formula  symmetry  system  method  remark  result
film of W(110) on B-terminated rhenium diboride-structured ReB2(0001)  -  -  ML-r2SCAN+rVV10  this method failed a lab check  work of separation 4.86 J/m²
crystalline HfBeN2 on amorphous ZrO2  -  -  ML-r²SCAN  a learned potential made the glass; this method failed a lab check  effective work function 3.86 eV
BaSi on an AlGaN2(000-1) substrate  -  -  ML-r2SCAN with HSE06 band edges  this method failed a lab check  electron barrier 2.27 eV
LiPdZn4  Cmcm  -  ML-r2SCAN+rVV10  -  shear modulus 32.2 GPa
tetragonal CoS(001) surface  P4/nmm  -  ML-r2SCAN+rVV10  -  work function 5.04 eV
ScRu on an AlGaN2(10-10) substrate  -  -  ML-r²SCAN  -  interface energy 0.20 J/m²
SnGaInTe glass (atomic ratio Sn:Ga:In:Te = 22:10:7:61)  -  -  ML-r2SCAN+rVV10  a learned potential made the glass  formation energy -0.15 eV/atom
BaPdZn6  P4/mmm  -  ML-r²SCAN  -  plasma frequency 5.17 eV
SrZn2N2  P-3m1  (0001) surface, from the bulk band edges  ML-HSE06  -  ionization potential 4.46 eV
RbAlF4(001)/BaMg2Bi2(10-11) interface  -  -  ML-r2SCAN+rVV10 with HSE06 band edges  -  valence offset (film less substrate) -5.56 eV
orthorhombic TiCr3Mn2B4  Amm2  -  ML-r²SCAN  -  resistivity at 300 K 51 μΩ cm
W–Sr–O–N glass (28.6 at.% W, 3.2 at.% Sr, 26.6 at.% O and 41.6 at.% N)  -  -  ML-r2SCAN with HSE06's shift  a learned potential made the glass; this method failed a lab check  estimated Tauc gap 2.84 eV
tetragonal Ta3Se4(100) surface  P-4m2  -  an ML model of the study of adsorption in HSE06 (starting from r2SCAN's structures)  -  adsorption energy of H by HSE06 -0.69 eV
tetragonal KPrMo2O8(110) surface  P4/nnc  from the bulk band edges  ML-HSE06  4f levels left out  ionization potential 7.79 eV
tetragonal Y2VPt3Si4  P-4m2  -  ML-r²SCAN  -  estimated band gap 0.00 eV
CdSe0.75Te0.25/Hg0.3125Mg0.6875S0.125Te0.875 on GaSb(001)  -  -  ML-HSE06 + SOC  this method failed a lab check  electron barrier from the first layer into the second 0.59 eV
orthorhombic ZnAlON  Pca2_1  at 300 kelvin  ML-r²SCAN  -  isotopically pure lattice thermal conductivity 28.6 W/(m K)
triclinic CdIn2Si2P5  P-1  Ni-for-In substitution (Ni_{In})  an ML model of the study of a defect (r2SCAN+rVV10, against HSE06's band edges)  further charges may be stable  defect's formation energy in mid-gap, under the growth that favours it 1.55 eV
interface of Ga0.5In0.5As with Zn0.4375Cd0.1875Mg0.375Se, pseudomorphic on Zn0.625Cd0.375Se(001)  -  -  ML-HSE06 + SOC  this method failed a lab check  electron barrier from the first layer into the second 0.53 eV
GaFeO3  Pna21  Mg on Ga's site, in the growth that favours it most  ML-r2SCAN with HSE06 band edges  further charges may be stable  formation energy with Fermi level in mid gap 0.54 eV
KMoO2(VO4)  Fddd  -  ML-r²SCAN  -  shear modulus 20.5 GPa
rhombohedral KMn3Cr2O8(OH)6  R-3m  -  ML-r²SCAN  -  static permittivity 8.7
Fm-3m Al(111) on Pm-3m LaAlO3(110)  -  -  ML-r2SCAN+rVV10 with HSE06 band edges  this method failed a lab check  electron barrier 0.58 eV
trigonal Pt5Mn4  P-3m1  -  ML-r²SCAN  -  bulk modulus 179 GPa